glassy 45HfO₂·41ZrO₂·14TiO₂; ML-r²SCAN (remark: a learned potential made the glass); static relative permittivity εr 22.1
Ba₂PuRuO₆ (space group #225); ML-r²SCAN; incompressibility 156 GPa
AgBS₂ (space group #161); ML-r²SCAN; static relative permittivity 6.6
Mg₀.₈Ga₀.₂O₁.₁ on top of 4H-SiC; ML-r2SCAN with hybrid band edges (remark: a learned potential made the glass; this method failed a lab check); electron barrier height -0.40 eV
NaCl(100)/TaVO₅(100); ML-r2SCAN+rVV10 with HSE06 band edges; valence band offset Ev(NaCl) − Ev(TaVO₅) 1.38 eV
MnPd5In2 (space group P4/mbm); ML-r²SCAN; intrinsic resistivity at 300 K 11.4 uOhm cm
DyPtAu (space group #107); ML-r²SCAN; intraband plasma frequency 4.73 eV
HgAlGaSe₄ (space group #82); ML-r2SCAN and r2SCAN+rVV10; static relative permittivity 11.4
BaCuTe₂ (space group #129), neutral copper monovacancy (V_Cu), Cu-rich; ML-r2SCAN+rVV10; E_f 0.20 eV
β-Ga₂O₃(001)/LaIr₂ interface; ML-r2SCAN with HSE06 band edges (remark: this method failed a lab check); barrier height ΦBn 0.21 eV
Ba2CaGa2 (space group R-3m), (10-17) surface; ML-r²SCAN; adsorption energy E_ads of Cl at the r2SCAN level -3.05 eV
Rb₂AuF₅ (space group #123); ML-r²SCAN; shear modulus 9.7 GPa
Ba6Ni2Zn (space group Immm); ML-r²SCAN; incompressibility 14.7 GPa
CsRb₂Sb₃S₆ (space group #19); ML-r²SCAN; incompressibility 14.3 GPa
Li₇MnIrOs₂O₁₄ (space group #2); ML-HSE06; predicted band gap Eg 1.42 eV
Al₂GeS₄ (space group #66); ML-r²SCAN; r2SCAN-calculated ε_inf 7.30